Estimates, from a fitted model

# ML-estimated thermal conductivity λ [W/(m K)]; ML-estimated shear modulus [GPa]
Cs₀.₉₈K₀.₀₂Cl, 0.81 9.3
MgH₁.₃F₀.₇, 9.5 42.7
SrFCaBiS3, 1.00 26.9
Zn₀.₄₂₂In₀.₄₁₃S₀.₉₅Te₀.₀₅, 2.37 22.5
Gd₂Si₂S₇, 1.26 23.7
Mg₂ZrSe₄, 1.63 24.2
Co₃Al₂In₃O₁₂, 5.9 82
Al3Tc, 6.6 82